Approximate values: calculated results with some random noise added.

Approximate HSE06 puts the E_CBM - E(3+/+) for the V_P-N_P complex in cubic indium monophosphide (F-43m, cubic) at 0.92 eV.
Property: E_CBM - E(5+/4+); system: the Ti_Ga-N_O complex in β-gallium sesquioxide (remark: N_O–Ti_Ga(+5) may not be converged; N_O–Ti_Ga(+4) may not be converged; the host may rearrange around N_O–Ti_Ga(+5)); approximate HSE06 value: 3.68 eV.
The approximate HSE06 value of the E_CBM - E(0/2−) for C on O's site next to a vacancy of O in HfZrO4 (Pc, an ordered alloy) is 1.16 eV.
The approximate HSE06 E_CBM - E(−/2−) for the Mg_Hf-C_O complex in HfO2 (hafnium(IV) oxide) (Pca2_1, orthorhombic) (remark: C_O–Mg_Hf(-2) has rearranged away from the named sites; the host may rearrange around C_O–Mg_Hf(-2)) is about 2.52 eV.
In this work, the E_CBM - E(0/−) for the Y_Al-Ca_Al complex in w-aluminium nitride at the approximate HSE06 level is about 5.2 eV.
In the case of the P_Si-F_C complex in 4H-carborundum, the E_CBM - E(3+/2+) from approximate HSE06 is about 2.6 eV.
When the V_Al-Be_Al complex in zinc-blende aluminium arsenide (remark: the host may rearrange around Be_Al–v_Al(0); Be_Al–v_Al can rearrange into a lower defect) is treated with approximate HSE06, the E_CBM - E(0/2−) is 0.91 eV.
With the approximate HSE06 functional, the E_CBM - E(2+/+) for N_O in alpha-quartz germanium(IV) oxide (remark: the host may rearrange around N_O(+2)) works out to about 4.1 eV.
With exchange and correlation described by approximate HSE06, the E_CBM - E(0/2−) for Lu on Hf's site next to Y on Hf's site in monoclinic HfO2 (P21/c) is about 4.51 eV.
Property: E_CBM - E(+/0); system: Fe on Ti's site next to a vacancy of O in tetragonal SrTiO3 (I4/mcm) (remark: sensitive to the host's soft mode; the perfect host can distort, which the reference lacks); approximate HSE06 value: about 0.41 eV.
Using approximate HSE06, we find that the E_CBM - E(2+/+) for Cl on O's site next to interstitial O in α-Al2O3 (R-3c) is about 7.27 eV.
If approximate HSE06 is used for the V_La-Sr_La complex in rhombohedral lanthanum aluminium oxide (R-3c, rhombohedral) (remark: Sr_La–v_La(+1) has rearranged away from the named sites; the host may rearrange around Sr_La–v_La(+1); a lower state of Sr_La–v_La(+1) may be missing; Sr_La–v_La(0) has rearranged away from the named sites; the host may rearrange around Sr_La–v_La(0)), the resulting E_CBM - E(+/0) is about 4.57 eV.
We report the approximate HSE06 E_CBM - E(+/−) for the O_i-Si_Ga complex in beta-gallium sesquioxide (C2/m, monoclinic) as about 1.16 eV.
What does approximate HSE06 give for the E_CBM - E(+/0) of the N_O-Hf_Ge complex in alpha-quartz germanium(IV) oxide? 3.46 eV.
Evaluating the E_CBM - E(0/−) for a vacancy of C next to interstitial H in 4H-SiC (P63mc) with approximate HSE06 gives 0.4 eV.
The predicted E_CBM - E(4+/3+) for the N_O-N_O complex in rutile germanium(IV) oxide (P4_2/mnm, tetragonal) (remark: the host may rearrange around N_O–N_O(+4)), using approximate HSE06, is 3.7 eV.
